Approximate values from a learned model for materials that may not exist (not first-principles results):

Task: estimate the ML-r2SCAN result for Ni5LaSb2 (Immm).
Answer: fraction of incident sunlight absorbed by an opaque specimen 43.1 %

Q: What does ML-r2SCAN give for SrMgPCl (Pmc21) (at 300 K)?
A: The 50% thermal conductivity accumulation frequency is 56.9 1/cm.

Q: What does ML-r2SCAN+rVV10 with HSE06 band edges give for the LaSF (001) [P4/nmm]/ZnO (0001)A [P63mc] interface?
A: The conduction-band offset (film minus the substrate) is 0.60 eV.

Task: estimate the ML-r2SCANh result for MoTl16Bi8S31 (P1).
Answer: mass per unit volume 6.62 g cm⁻³